Predictions of a model fitted to DFT (not calculations).

With ML-r2SCAN+rVV10 and r2SCAN, we obtain for Cs2RbBP2 (space group C2/m) a total infrared intensity of 2200 km/mol.
With ML-r2SCAN+U and HSE06, we obtain for Sr2LaWO6 (space group P4/nmm) a total infrared intensity of 10282 km/mol.
With ML-r2SCAN meta-GGA, we obtain for Ca3TeP2O10 (space group R32) a total infrared intensity of 12549 km/mol.
With ML-r2SCAN+rVV10 and r2SCAN, we obtain for bismuth diselenide (space group C2/m) a total infrared intensity of 1094 km/mol.
With ML-r2SCAN and HSE06, we obtain for Ba3Lu2Cu2PtO10 (space group C2/m) a total infrared intensity of 11090 km/mol.
With ML-r2SCAN meta-GGA, we obtain for Sr6YRh(BiO3)6 (space group R-3) a total infrared intensity of 23557 km/mol.
Calculations on MgSnAs2 (space group I-42d) with ML-r2SCAN+rVV10 and r2SCAN yield a total infrared intensity of 966 km/mol.
With ML-r2SCAN+rVV10 and r2SCAN, we obtain for Sr3TaP3O (space group Pnma) a total infrared intensity of 3836 km/mol.
With ML-r2SCAN meta-GGA, we obtain for MoSb2O8 (space group P2/c) a total infrared intensity of 12961 km/mol.
With ML-r2SCAN meta-GGA, we obtain for Sn3ZrO8 (space group P-1) a total infrared intensity of 11338 km/mol.
Calculations on Si2Sn2As3P (space group C2) with ML-r2SCAN meta-GGA yield a total infrared intensity of 1450 km/mol.
With ML-r2SCAN meta-GGA, we obtain for CdAu2F8 (space group I422) a total infrared intensity of 1828 km/mol.
Calculations on LaYO3 (space group Pnma) with ML-r2SCAN meta-GGA yield a total infrared intensity of 4952 km/mol.
With ML-r2SCAN meta-GGA, we obtain for Ca3La6Nb8Bi6O41 (space group P4/mbm) a total infrared intensity of 48618 km/mol.
Calculations on Th(SO3)2 (space group P2_1/c) with ML-r2SCAN meta-GGA yield a total infrared intensity of 8174 km/mol.
With ML-r2SCAN and HSE06, we obtain for NaLi3Co12Ni4O32 (space group C2/m) a total infrared intensity of 22959 km/mol.
With ML-r2SCAN meta-GGA, we obtain for NaSi2(PO4)3 (space group R-3) a total infrared intensity of 16755 km/mol.
Calculations on V2CdNiO7 (space group I-4m2) with ML-r2SCAN meta-GGA yield a total infrared intensity of 9791 km/mol.
Calculations on Ba3TiSe5 (space group I4/mcm) with ML-r2SCAN+rVV10 and r2SCAN yield a total infrared intensity of 2359 km/mol.
Calculations on Sc2OH4 (space group R3m) with ML-r2SCAN+U and PBEsol+U yield a total infrared intensity of 14075 km/mol.
With ML-r2SCAN meta-GGA, we obtain for Al7In2GaSb12 (space group C2) a total infrared intensity of 2862 km/mol.
With ML-r2SCAN meta-GGA, we obtain for PdP2O6 (space group Pmna) a total infrared intensity of 7479 km/mol.
Calculations on Hf2ZrCr6O24 (space group Pnnm) with ML-r2SCAN meta-GGA yield a total infrared intensity of 34918 km/mol.